Predictions of a model fitted to DFT for materials that may not exist.

We ran ML-r²SCAN shifted to the HSE06 gap on As6ZnO8(SO4)2 (P-3c1) and found that its long-wavelength refractive-index anisotropy is 0.081. We ran ML-r²SCAN shifted to the HSE06 gap on SrYRbSe2S (Cmcm) and found that its long-wavelength refractive-index anisotropy is 0.063.